Estimated by a model fitted to DFT

FePt(001) covered by NbAu2(10-11); ML-predicted r²SCAN+rVV10; work of separation (WoS): 4.77 J m⁻²